Estimates for ideal, clean interfaces

Calculations on SnO<sub>2</sub> (100)/BaMg<sub>2</sub>Sb<sub>2</sub> (10-11) with surrogate r2SCAN+rVV10 yield a work of separation of 0.97 J/m². Calculations on HfMo<sub>2</sub> (100)/AgCl (100) with surrogate r2SCAN+rVV10 (remark: this method failed a lab check: work of separation) yield a work of separation of 2.92 J/m². Calculations on Zr<sub>9</sub>S<sub>2</sub> (001)/WB (001) with surrogate r2SCAN+rVV10 yield a work of separation of 4.1 J/m². Calculations on YNi<sub>2</sub> (100)/YMg (100) with surrogate r2SCAN+rVV10 yield a work of separation of 2.61 J/m².